Machine-learning estimates, not calculations

1. 3C-silicon carbide in #216, defect pair of Pd replacing Si and Cu replacing Si: estimated HSE06 E<sub>bind</sub> (positive means attraction) for (Cu<sub>Si</sub>-Pd<sub>Si</sub>)<sup>+</sup> formed from Cu<sub>Si</sub><sup>0</sup> + Pd<sub>Si</sub><sup>+</sup> 0.75 eV
2. gallium arsenide, defect pair of Te replacing As and Cl replacing As: surrogate HSE06 E<sub>bind</sub> (positive means attraction) for (Cl<sub>As</sub>-Te<sub>As</sub>)<sup>3+</sup> formed from Cl<sub>As</sub><sup>2+</sup> + Te<sub>As</sub><sup>+</sup> -0.48 eV
3. rutile titanium dioxide, defect pair of a Ti vacancy and C replacing O: ML-predicted HSE06 E<sub>bind</sub> (positive means attraction) for (C<sub>O</sub>-V<sub>Ti</sub>)<sup>2-</sup> formed from C<sub>O</sub><sup>2+</sup> + V<sub>Ti</sub><sup>4-</sup> 1.5 eV
4. m-hafnia, defect pair of Sc replacing Hf and Be replacing Hf: ML-HSE06 E<sub>bind</sub> (positive means attraction) for (Be<sub>Hf</sub>-Sc<sub>Hf</sub>)<sup>0</sup> formed from Be<sub>Hf</sub><sup>+</sup> + Sc<sub>Hf</sub><sup>-</sup> 0.93 eV
5. HfZrO4 in Pc, Sc on Hf's site next to Se on O's site, an ordered alloy: ML-HSE06 E<sub>bind</sub> (positive means attraction) for neutral pair from neutral constituents 1.32 eV
6. alpha-aluminum oxide in #167, defect pair of P replacing Al and Mo replacing Al: ML-estimated HSE06 E<sub>bind</sub> (positive means attraction) for (Mo<sub>Al</sub>-P<sub>Al</sub>)<sup>4+</sup> formed from Mo<sub>Al</sub><sup>2+</sup> + P<sub>Al</sub><sup>2+</sup> -1.39 eV
7. β-gallium(III) oxide, defect pair of Si replacing O and La replacing Ga: estimated HSE06 E<sub>bind</sub> (positive means attraction) for neutral pair from neutral constituents 0.07 eV
8. wurtzite AlN in P63mc, interstitial Co next to interstitial Li: surrogate HSE06 E<sub>bind</sub> (positive means attraction) for neutral pair from neutral constituents 1.51 eV